formula; space group; method; result
ScPtAl11; C2/m; ML-DFT-r2SCAN; cohesive energy with SOC 4.0 eV/atom
SrZnCr2O8; R-3; ML-DFT-r2SCAN; elastic stiffness constant C44 33 GPa
GaRhAs; Pnma; ML-DFT-r2SCAN; absorptive part of the interband relative permittivity at 0.75 eV 30
K2Sn2O3; R32; ML-r2SCAN+rVV10 shifted to the HSE06 gap; 589 nm absorption coefficient due to k-conserving transitions 3 per μm